Estimates, from a fitted model

For each compound: ML-estimated Young's modulus [GPa]; ML-estimated bulk modulus [GPa]; ML-estimated thermal conductivity κ [W/(m K)]; ML-estimated ΔH_f [eV atom⁻¹]
Ga₅Ni₄Pt = 140 159 29 -0.50
Pm-3m MgAl3 = 74 62 150 -0.04
Li₃BSb₂ = 44 27.7 3.9 -0.34
LuZrHO4 = 170 135 2.5 -3.2
Y0.03HfZrTaTi0.97NbC5 = 460 251 19 -0.9
Ho5Mg5Al12Fe4Si6 = 160 96 3.9 -0.46
SiC₁.₀₁₇B₀.₀₁₂Co₀.₀₀₃ = 420 211 170 -0.33
VNi = 220 187 37 -0.13
Fm-3m Yb₃NbO₇ = 200 158 1.7 -3.5
FeCoSn = 140 131 14 -0.04
Er₂Tm₂Lu₂Si₆O₂₁ = 180 161 4.0 -3.6
Zr₄TiP₄C = 240 152 15 -1.4
MnLa₁₁ = 37 28.2 4.1 -0.05
P6₃/mcm Ti₅.₀₆₁Ge₂.₃₅₆In₀.₄₉₅₅Ga₀.₀₈₇₄ = 190 125 5.4 -0.61
Ge₂H₂S = 27 16.1 5.8 -0.08
MnGaCu₂ = 110 108 47 -0.12
Fm-3m Ti₄NbSbC₄ = 290 181 18 -0.8
Ti0.81Zr0.19C = 430 233 34 -1.0
YHo₂NbO₇ = 200 146 0.9 -3.7
Ti₀.₅₈V₀.₄₂C = 470 254 27 -0.80
BaDy₂Al₂O₇ = 230 162 2.9 -3.7
RbDy₃ = 21 15.5 5.5 0.07
NiW₂O₇ = 150 119 3.7 -2.0
P-3m1 Co₂O₃ = 260 192 20 -1.2